tetragonal Ni7SrSi3 [P4/nmm] / ML-r2SCAN meta-GGA / plasma frequency 3.13 eV
tetragonal Au4Ir3Sr [P4/mmm] / ML-r2SCAN meta-GGA / plasma frequency 3.82 eV
cubic Co7Ca4P6 [Im-3m] / ML-r2SCAN meta-GGA / plasma frequency 1.95 eV
orthorhombic Ir3AlSi4 [Cmcm] / ML-r2SCAN meta-GGA / plasma frequency 3.63 eV
monoclinic RhIn4Cr3Sc24 [C2/m] / ML-r2SCAN meta-GGA / plasma frequency 1.21 eV
Hf3Mg2In2Co5Sn3 [I-43m] / ML-r2SCAN meta-GGA / plasma frequency 1.70 eV
LaAg2ZnGa [Imm2] / ML-r2SCAN meta-GGA / plasma frequency 4.83 eV
rhombohedral In4ZnRh2 [R-3m] / ML-r2SCAN meta-GGA / plasma frequency 5.66 eV
hexagonal Sc3Nb4Sn2B12MoPt4 [P6/mmm] / ML-r2SCAN meta-GGA / plasma frequency 3.13 eV
YbAuSn [Imm2] / ML-r2SCAN meta-GGA / plasma frequency 2.54 eV
rhombohedral In2YS4 [R-3m] / ML-r2SCAN+rVV10, from the Fermi surface / mean plasma frequency 2.52 eV
trigonal Pt6Pd3ZnSc3Zr [P-3m1] / ML-r2SCAN meta-GGA / plasma frequency 3.70 eV
tetragonal In2AlSc28Hf [P4/mmm] / ML-r2SCAN meta-GGA / plasma frequency 1.61 eV
Zr3NiAu3Ge2 [P-62m] / ML-r2SCAN meta-GGA / plasma frequency 2.26 eV
orthorhombic RhNi2Y2 [Immm] / ML-r2SCAN, from the Fermi surface / mean plasma frequency 3.57 eV
orthorhombic Pt5ReZn2 [Amm2] / ML-r2SCAN meta-GGA / plasma frequency 3.35 eV
tetragonal SnSc4ZrTe3Se2 [I4/mmm] / ML-r2SCAN meta-GGA / plasma frequency 3.34 eV
tetragonal ZnPd9Ti2 [P4/mmm] / ML-r2SCAN meta-GGA / plasma frequency 3.43 eV
monoclinic MoTiSb4 [Cm] / ML-r2SCAN meta-GGA / plasma frequency 0.75 eV
tetragonal AuPtZr [P4/mmm] / ML-r2SCAN meta-GGA / plasma frequency 4.54 eV
tetragonal ordered Zr0.2Ti0.8Ni [P4/nmm] / ML-r2SCAN meta-GGA / plasma frequency 3.96 eV
orthorhombic Ho3Fe2SiNiB2 [Pnma] / ML-r2SCAN meta-GGA / plasma frequency 1.64 eV
monoclinic Ni8Si2P [C2/m] / ML-r2SCAN meta-GGA / plasma frequency 3.97 eV
hexagonal Zn3PtIrY3 [P-6] / ML-r2SCAN meta-GGA / plasma frequency 3.55 eV
orthorhombic GaCo5Y5 [Cmcm] / ML-r2SCAN meta-GGA / plasma frequency 1.81 eV
monoclinic In2Rh4La3 [C2/m] / ML-r2SCAN meta-GGA / plasma frequency 2.98 eV
tetragonal Al6MgCa [P4/mmm] / ML-r2SCAN meta-GGA / plasma frequency 5.77 eV
Sr5Er18Si13 [P-62m] / ML-r2SCAN meta-GGA / plasma frequency 1.35 eV
tetragonal SnCu2 [P4/nmm] / ML-r2SCAN meta-GGA / plasma frequency 7.89 eV
monoclinic SnY6Si2Te3 [C2/m] / ML-r2SCAN+rVV10 / plasma frequency 1.79 eV
monoclinic Pt3InMn3Y2O18 [Cm] / ML-r2SCAN meta-GGA / plasma frequency 0.62 eV
orthorhombic TiBaSeS2 [Pbam] / ML-r2SCAN+rVV10 / plasma frequency 0.69 eV